Predictions of a model fitted to DFT for real and hypothetical materials (not simulated directly)

Pd9Ag2Sb (P4/mmm) by ML-r²SCAN -> Drude plasma frequency 3.85 eV
monoclinic BaLa<sub>2</sub>O<sub>7</sub>Te (#14) by ML-r²SCAN -> optical dielectric constant calculated with r2SCAN 3.91
YNiSb (110) on a lanthanum oxyorthosilicate (100) substrate by ML-r²SCAN+rVV10 (remark: this method failed a lab check) -> separation work 1.20 J/m²
rhombohedral yttrium silver bismuth sulfide Y<sub>4</sub>AgBiS<sub>8</sub> (#160) by ML-r²SCAN+rVV10 -> m<sub>h</sub>* 1.47 m_e
orthorhombic lithium titanium copper antimonide LiTi<sub>3</sub>CuSb<sub>3</sub> (#21) by ML-r²SCAN -> estimated band-gap energy 0.00 eV
ScCo<sub>2</sub>/germanium (100) interface by ML-r²SCAN with HSE06 band edges (remark: this method failed a lab check) -> Schottky barrier height for electrons 0.31 eV
a-Bi-K-Zr-O (cation ratio Bi:K:Zr = 61:21:18) by ML-r²SCAN+rVV10 (remark: a learned potential made the glass) -> formation energy -1.89 eV/atom
a-Si-Al-Ta-O (cation ratio Si:Al:Ta = 63:24:13) by an ML model of a learned potential -> mass density ρ<sub>m</sub> 2.94 g/cm³
single-layer α-In<sub>2</sub>Se<sub>3</sub> (octahedral indium down) on a molybdenum (111) electrode by ML-r²SCAN+rVV10 -> energy per unit area to separate the interface into unrelaxed slabs 4.28 J/m²
hexagonal BLa<sub>5</sub>Ni<sub>3</sub>O<sub>15</sub>Sn<sub>12</sub> (#193) by ML-r²SCAN (remark: without LO-TO splitting) -> highest optical phonon frequency at Γ 1021 cm-1
amorphous As89Ti11 oxide by ML-r²SCAN (remark: a learned potential made the glass) -> estimated gap with tail states 3.16 eV
β-In<sub>0.25</sub>Al<sub>0.75</sub>GaO<sub>3</sub>/β-Ga<sub>0.5</sub>Al<sub>1.5</sub>O<sub>3</sub> heterostructure, strained to β-Ga<sub>2</sub>O<sub>3</sub> (001) by an ML model of a dielectric-dependent hybrid+SOC (remark: this method failed a lab check) -> VBM of β-Al<sub>0.75</sub>In<sub>0.25</sub>GaO<sub>3</sub> relative to β-Al<sub>1.5</sub>Ga<sub>0.5</sub>O<sub>3</sub> 0.25 eV